* Ni<sub>2</sub>Sn<sub>4</sub>Sb<sub>6</sub>Pt<sub>3</sub>Rh<sub>5</sub> (space group P-4m2): ML-DFT-LDA shear modulus μ 49 GPa
* TaMoN/InGaAs<sub>2</sub> (001) Schottky junction: ML-r²SCAN energy per unit interface area 0.4 J/m^2
* PtFeO3 (space group R3m): ML-r²SCAN+U, with HSE06's ε∞ low-frequency dielectric constant 15
* Zn<sub>8</sub>Si<sub>3</sub>Ag<sub>4</sub>Sn (space group R3): ML-r²SCAN formation energy per atom 0.1 eV/atom
* Zn0.375Mg0.625S/Al0.625Ga0.375As on GaP(001): ML-HSE06+SOC (remark: this method failed a lab check) CBM of Al<sub>0.625</sub>Ga<sub>0.375</sub>As relative to Zn<sub>0.375</sub>Mg<sub>0.625</sub>S -0.2 eV
* amorphous Ge–Te (54 at.% Ge and 46 at.% Te): ML-HSE (remark: a learned potential made the glass) estimated band gap (tail states excluded) 1.2 eV
* HfTe<sub>2</sub>/HfS<sub>2</sub> monolayer junction: ML-r²SCAN+rVV10 with HSE06 band edges (remark: this method failed a lab check) n-type Schottky barrier 0.3 eV
* Re(0001) on NaCl(001) (rock salt structure): ML-r²SCAN+rVV10 with HSE06 band edges n-type Schottky barrier 2.9 eV